Learned estimates of DFT results.

When BaAg₂GeS₄ (I4̄2m) is calculated with ML-r²SCAN+rVV10 (remark: without LO-TO splitting), the ω_max(Γ) is 390 cm⁻¹.
When V₁₂Nb (I4/mmm) is calculated with ML-r2SCAN, the K0 is 183 GPa.
We ran ML-RPBE on the (101) facet of Ga₇Ca₂Ge (P4mm) and found that its ΔE_C (RPBE) is 3.3 eV.
When a CoSi₂ (111) contact to single-layer GaTe is calculated with ML-r²SCAN+rVV10 with HSE06 band edges (remark: this method failed a lab check), the n-SBH is 1.3 eV.
When a neutral Ni vacancy in AgNi2AlTe4 (I-42m) (Ni-rich) is calculated with ML-r²SCAN+rVV10, the formation energy E_f is 0.6 eV.
When amorphous Lu2Ba2O5 on GaN is calculated with ML-r²SCAN with hybrid band edges (remark: a learned potential made the glass; this method failed a lab check), the conduction band offset (CBO, Lu₂Ba₂O₅ relative to GaN) is 1.3 eV.
We ran ML-r2SCAN on Fe/Si site exchange in CoFe₃Ti₂Si₄ (I4/mmm) (charge: 0) and found that its formation energy of a close antisite pair is 1.5 eV.
When S₆₅Al₂₄Te₁₁ glass is calculated with ML-HSE06 (remark: a learned potential made the glass), the estimated band gap excluding tail states is 2.2 eV.
We ran ML-r²SCAN+rVV10 on D022 NbGa₃ (112) with a rock-salt NaI (100) overlayer (remark: this method failed a lab check) and found that its ideal work of separation (W_sep) is 0.5 J/m2.
When NiBe₂SiSe₄ (I4̄) is calculated with ML-r2SCAN, the r2SCAN-BTE orientationally averaged lattice thermal conductivity at 300 K in the isotopically pure limit is 23 W/(m K).
We ran ML-r²SCAN+rVV10 on YSbSe₄ (P1̄) (remark: without LO-TO splitting) and found that its ω_max(Γ) is 251 cm⁻¹.
We ran ML-r²SCAN on a learned potential's paths on Ptᵢ migration in Zn₃PtCa₄ (Pmm2) (path: the easiest) and found that its migration barrier is 0.7 eV.
We ran ML-r²SCAN+rVV10 on AsHCl₆ (P1̄) and found that its electron effective mass is 1.9 mₑ.
We ran ML-r2SCAN on the (10-1) surface of BaSr6Pd3O12 (C2) and found that its surface formation energy is 0.9 J/m2.
When MoCa₃O₆ (R3̄) is calculated with ML-r2SCAN, the r2SCAN-BTE orientationally averaged lattice thermal conductivity at 300 K in the isotopically pure limit is 7 W/(m K).
When monoclinic TaSb₂ (001) on top of tetragonal BaSe₃ (100) is calculated with ML-r²SCAN+rVV10 with HSE06 band edges (remark: this method failed a lab check), the n-SBH is 1.0 eV.